Estimated by a model fitted to DFT

alpha-quartz SiO2 in P3221, Be on Si's site next to S on O's site by ML-predicted HSE06 (remark: shallow levels aren't counted) -> (2-/-) double acceptor level above the valence band 4.65 eV
beta-Ga2O3 in C2/m, Mo on Ga's site next to Ti on Ga's site by ML-predicted HSE06 (remark: shallow levels aren't counted) -> (0/+) donor level above the valence band 3.53 eV
diamond cubic Si, Mnᵢ-Niᵢ associate by ML-predicted HSE06 (remark: shallow levels aren't counted) -> (0/+) donor level above the valence band 0.94 eV
rutile SnO2 in P42/mnm, C on Sn's site next to a vacancy of Sn by estimated HSE06 (remark: shallow levels aren't counted) -> (3-/-) transition level above the valence band 2.25 eV